Throughout this document, values are a machine-learned model's estimates of what the named functional would produce, not calculations or measurements. Some random noise has been added.

The short answer is that the surrogate r2SCAN bulk-to-interface transfer energy (dopant energy at the best interface site minus that in the semiconductor) for one Sc atom in an interstitial position at the interface between NiGe and Ge(001) (remark: an idealized interface) is about -1.78 eV.
The surrogate r2SCAN segregation energy (negative when the best interface site is more stable than a site inside the semiconductor) for an extra Ag atom between lattice sites located at the Ge(001)/Au boundary (remark: an idealized interface) is -2.2 eV.
Next is an extra Sc atom between lattice sites at the interface of V3Si on SiGe(001) (remark: an idealized interface), where surrogate r2SCAN puts the minimum segregation energy (interface minus semiconductor interior, at the most favourable site) at about -1.7 eV.
For Cr at an interstitial site directly beside a single Mg atom replacing Zn in wurtzite ZnO, the pair binding energy (neutral charge states, negative if unbound) at the surrogate HSE06 level of theory is 0.4 eV.
The surrogate HSE06 data give the association energy (energy released on pairing, with all species neutral) for substitutional Pt on the Mo site paired with a single Na interstitial at nearest-neighbour distance in bulk 2H-MoS2 as about 1.1 eV.
For reference, the surrogate HSE06 incremental binding energy (separate cluster and interstitial minus the combined complex, all neutral) for an interstitial Li atom held at the B4V cluster in Ge is about 1.8 eV.
With the surrogate HSE06 functional, the neutral-pair binding energy for Co at a site normally held by Ge next to Fe at a site normally held by Si in SiGe (F-43m) works out to 0.5 eV.
The entry for one Be atom in place of a host Ge atom and a single vacancy side by side in germanium records the surrogate HSE06 complex binding energy (sum of the two neutral formation energies minus that of the neutral pair) as 0.7 eV.
Evaluating the segregation energy (final minus initial energy as the dopant leaves the semiconductor interior for the best interface site) for substitutional Be located at the Ge(001)/NbN (rock salt) boundary (remark: an idealized interface) with surrogate r2SCAN gives -0.2 eV.
We consider the TiN(001)/rutile-type TiO2(100) interface after the addition of H at a dose of 4.9e14 cm^-2 (remark: this method failed a lab check: a work of adhesion's change between two substrates), for which the surrogate r2SCAN+rVV10 relaxed work of separation (impurity left on the energetically preferred surface) is 1.1 J/m².
Entry for B-ended aluminium diboride-type NbB2(0001) covered first with 5.2e14 B atoms per square centimetre and then with Be(0001) (remark: this method has passed no lab check, and failed one on pairs that react): surrogate r2SCAN+rVV10 work of separation after relaxation = 2.0 J/m².
Property: best-site segregation energy; system: substitutional Sn at the interface between Ca and Si(001) (remark: an idealized interface); surrogate r2SCAN value: -1.31 eV.
With surrogate HSE06, the incremental interstitial binding energy for the defect in silicon made by adding interstitial Pt to a single In2V defect (remark: all defects neutral) is about 2.9 eV.
Here the pair binding energy for germanium with a single Pt interstitial sitting right next to one La atom in place of a host Ge atom (remark: all defects neutral) is given by surrogate HSE06 as 1.6 eV.
